At the ML-r²SCAN level, O and Fe on each other's sites in Fe2O3 (Ia-3) (charge: 0) shows an energy to exchange two nearby atoms of 7.90 eV. According to ML-r2SCAN+rVV10, paired Sb-on-Tc and Tc-on-Sb antisites in monoclinic Tc$_{3}$Sb$_{4}$ (C2/m, #12) (charge: 0) has an energy to exchange two nearby atoms of 3.32 eV. At the ML-r²SCAN level, paired B-on-Mg and Mg-on-B antisites in monoclinic Mg$_{4}$CsB$_{3}$N$_{6}$ (P2$_{1}$/c, #14) (charge: 0) shows an energy to exchange two nearby atoms of 3.06 eV. At the ML-r²SCAN level, paired Co-on-Pb and Pb-on-Co antisites in rhombohedral PbSn$_{3}$Co$_{3}$CdO$_{12}$ (R32, #155) (charge: 0) shows an energy to exchange two nearby atoms of 1.67 eV. According to ML-r²SCAN, Mn and Hf on each other's sites in Hf6MnTe2 (P-62m) (charge: 0) has an energy to exchange two nearby atoms of 1.74 eV. At the ML-r²SCAN level, paired V-on-B and B-on-V antisites in orthorhombic VZrB$_{2}$ (Amm2, #38) (charge: 0) shows an energy to exchange two nearby atoms of 3.63 eV. According to ML-r²SCAN, paired Al-on-Zn and Zn-on-Al antisites in cubic Al$_{6}$Zn$_{4}$O$_{13}$ (I$\bar{4}$3m, #217) (charge: 0) has an energy to exchange two nearby atoms of 1.18 eV. At the ML-r2SCAN+rVV10 level, paired Pt-on-Na and Na-on-Pt antisites in orthorhombic PtNaKTe$_{2}$ (Cmc2$_{1}$, #36) (charge: 0) shows an energy to exchange two nearby atoms of 1.38 eV. At the ML-r²SCAN level, paired In-on-Mg and Mg-on-In antisites in orthorhombic In$_{4}$CuMg (Cmcm, #63) (charge: 0) shows an energy to exchange two nearby atoms of 0.30 eV. According to ML-r²SCAN, paired Fe-on-Te and Te-on-Fe antisites in trigonal Fe$_{2}$Te (P$\bar{3}$m1, #164) (charge: 0) has an energy to exchange two nearby atoms of 2.97 eV. At the ML-r²SCAN level, paired Te-on-Rh and Rh-on-Te antisites in rhombohedral SrSbTe$_{3}$Rh$_{5}$ (R3m, #160) (charge: 0) shows an energy to exchange two nearby atoms of 2.61 eV. At the ML-r²SCAN level, Sn and Au on each other's sites in Au5Sn8 (R3m) (charge: 0) shows an energy to exchange two nearby atoms of 0.69 eV. According to ML-r2SCAN+rVV10, Fe and Si on each other's sites in CaFeSi (P4/nmm) (charge: 0) has an energy to exchange two nearby atoms of 2.79 eV. At the ML-r²SCAN level, paired Mg-on-Sc and Sc-on-Mg antisites in orthorhombic Sc$_{3}$MgN$_{4}$ (Cmmm, #65) (charge: 0) shows an energy to exchange two nearby atoms of -0.16 eV. According to ML-r²SCAN, paired Al-on-Mo and Mo-on-Al antisites in orthorhombic Al$_{2}$Mo$_{3}$O$_{12}$ (aluminum molybdate) (Pbcn, #60) (charge: 0) has an energy to exchange two nearby atoms of 4.71 eV. At the ML-r2SCAN+U level, P and Mn on each other's sites in Mn3(P2O7)2 (P1) (charge: 0) shows an energy to exchange two nearby atoms of 2.36 eV.